Estimates, from a fitted model

Columns: ML-estimated fundamental band gap [eV]; ML-estimated room-temperature thermal conductivity [W/m·K]
Y₄InSbS₉: 2.0 0.84
O12Te3Y2: 3.5 4.02
CsTcS₄: 1.7 1.39
Cu₂TeS₃: 1.3 1.80
In₃As₀.₈₂P₂.₁₈: 1.1 18.0
Ba₀.₉₆Y₀.₀₄TaNSe₂: 1.0 1.16
K6VBi3S10: 1.4 0.60
Sm₀.₀₂Y₁.₉₈Ti₂O₇: 3.6 2.31
GaSb₀.₇₆As₀.₂₄: 0.66 10.6
Rb₂GeBr₃.₈₄Cl₂.₁₆: 2.7 0.59
AsSe₀.₈S₀.₂I (P2₁/c): 1.7 0.89
Rb2ZrSe3: 1.8 0.94
Bi₄InSbS₉ (Aea2): 1.3 0.58
Ba₀.₉Sr₂.₁Bi₁.₀₆N₀.₉₇O₀.₀₅: 0.8 1.10
Ni₀.₀₉Cu₂.₉₁NO₀.₃₉₆: 1.6 3.42
Cu₂CdGeS₂.₅₉Se₁.₄₁: 1.8 1.66